Approximate values from a learned model for real and hypothetical materials (not first-principles results):

* Pd4Si [I4/m]: ML-r²SCAN lightness (L*) 80
* GaSrPd4Ge2 [P-6m2]: ML-r²SCAN lightness (L*) 79
* ScNi6Au [P4/mmm]: ML-r²SCAN lightness (L*) 83
* SrLaIn2Ge2 [P-3m1]: ML-r²SCAN lightness (L*) 74
* Ba2Ir3Zn [R-3m]: ML-r²SCAN lightness (L*) 78
* SrPd4Ga2Al [Fmmm]: ML-r²SCAN lightness (L*) 83
* ordered CaSi0.5Ge0.5 [Amm2]: ML-r²SCAN lightness (L*) 70
* LaMg4Al2 [I4/mmm]: ML-r²SCAN lightness (L*) 86
* Hf8SnAsPd3Au3 [R-3m]: ML-r²SCAN lightness (L*) 75
* SrAl(PPa4)2 [P-42m]: ML-r²SCAN lightness (L*) 83
* Pd3Pt2Cu4 [C2/m]: ML-r²SCAN lightness (L*) 84
* Mg4NiRh [P6222]: ML-r²SCAN lightness (L*) 79
* Cu4Ag8BiAs3Se16 [P21/m]: ML-r²SCAN lightness (L*) 66
* As2RhMo8 [C2/m]: ML-r²SCAN lightness (L*) 82
* SmPtTl [P-62m]: ML-r²SCAN lightness (L*) 77
* ScMnPt2 [P4/mmm]: ML-r²SCAN lightness (L*) 79